ML-DFT (r2SCAN) predicts that a CdZr/amorphous ZrO2 stack (remark: a learned potential made the glass; this method failed a lab check) has an effective work function of 3.7 eV.